# Output of a DFT surrogate for real and hypothetical materials (not first-principles results)

* Y2MnNi2 (space group Immm): ML-r²SCAN bulk modulus B0 87 GPa
* AlBSe (space group Pnma), (001) surface: ML-RPBE DFT-RPBE adsorption energy E_ads of O 0.28 eV
* PbHfₓSn₁₋ₓO₃ (x = 0.75)/KTaO₃ heterojunction on a (001) KTa₀.₅Nb₀.₅O₃ substrate: an ML model of a dielectric-dependent hybrid + spin-orbit coupling (remark: this method failed a lab check) Ev(PbHf₀.₇₅Sn₀.₂₅O₃) - Ev(KTaO₃) 0.82 eV
* TaNiTe₂ bilayer: ML-r2SCAN+rVV10 (remark: this method failed a lab check) interfacial work of separation 0.372 J m⁻²